Neural-network predictions (not first-principles results):

When an YGe/AlAs (110) stack is calculated with ML-DFT-r2SCAN, the specific interface energy γi is -0.23 J m⁻².
When a HfSi/GaN (0001) stack is calculated with ML-DFT-r2SCAN, the specific interface energy γi is 0.38 J m⁻².
When an Y5Sn3/diamond (111) stack is calculated with ML-DFT-r2SCAN, the specific interface energy γi is 3.04 J m⁻².
When ZrNi2Si2 on BP(001) is calculated with ML-DFT-r2SCAN, the specific interface energy γi is 1.43 J m⁻².
We ran ML-DFT-r2SCAN on a NbPd3/AlGaAs2 (001) stack and found that its specific interface energy γi is 0.56 J m⁻².
When a Ti3SiC2/β-Ga2O3 (100) stack is calculated with ML-DFT-r2SCAN, the specific interface energy γi is -3.22 J m⁻².
We ran ML-DFT-r2SCAN on a TiNi3/ZnTe (110) stack and found that its specific interface energy γi is 1.34 J m⁻².
When VNi2Ga on ZnTe(110) is calculated with ML-DFT-r2SCAN, the specific interface energy γi is 0.92 J m⁻².
When an Y2C/Si (110) stack is calculated with ML-DFT-r2SCAN, the specific interface energy γi is -0.30 J m⁻².
We ran ML-DFT-r2SCAN on a ZrOs2/InAlAs2 (001) stack and found that its specific interface energy γi is 0.60 J m⁻².
When a Re2P/InGaAs2 (110) stack is calculated with ML-DFT-r2SCAN, the specific interface energy γi is 1.45 J m⁻².
When a W/GaSb (100) stack is calculated with ML-DFT-r2SCAN, the specific interface energy γi is 1.87 J m⁻².
We ran ML-DFT-r2SCAN on a NbAl3/Si (111) stack and found that its specific interface energy γi is 1.29 J m⁻².
We ran ML-DFT-r2SCAN on a Pt2Ge/4H-SiC (0001) stack and found that its specific interface energy γi is 0.61 J m⁻².
We ran ML-DFT-r2SCAN on an AuZn/SiGe (100) stack and found that its specific interface energy γi is 0.74 J m⁻².
We ran ML-DFT-r2SCAN on a RhGe/α-Ga2O3 (0001) stack and found that its specific interface energy γi is 1.64 J m⁻².